Surrogate-model predictions

trigonal nickel ditelluride (0001)/tetragonal tin(100) interface by ML-estimated r2SCAN+rVV10 => work of interfacial separation 0.68 J/m^2